Crystal; Symmetry; Theory; Remark; Result
ZrZn3W4; Imma, No. 74; ML-r2SCAN meta-GGA; -; B_0 197 GPa
CaCoSc(20-21) surface; P-62m, No. 189; ML-r2SCAN meta-GGA; -; surface energy 0.83 J m-2
Sc2Mg3Tl3(110) surface; P4/mmm, No. 123; ML-r2SCAN meta-GGA; -; electron work function 3.78 eV
amorphous 98SiO2·2MgO; -; ML-r2SCAN+rVV10; a learned potential made the glass; dens. 2.23 g/cm^3
ZnAu2SnS4(20-1) surface; C2/m, No. 12; ML-r2SCAN meta-GGA; -; VBM depth below vacuum 5.84 eV
NbMg3; I4/mmm, No. 139; ML-r2SCAN meta-GGA; -; intrinsic resistivity at 300 K 19.4 μΩ-cm
Hf2Zr2ZnBN(10-1) surface; P2/m, No. 10; ML-r2SCAN meta-GGA; -; surface energy 2.00 J m-2
TiTaCu4C12; P6/mmm, No. 191; ML-r2SCAN meta-GGA; -; estimated band gap 0.00 eV